Learned estimates of DFT results for materials that may not exist (not first-principles results):

Formula & Symmetry & Method & Absorptive part of the interband relative permittivity at 1 eV \\
\hline
Sc2ZnCo2 & No. 164 & ML-r2SCAN meta-GGA & 32.6 \\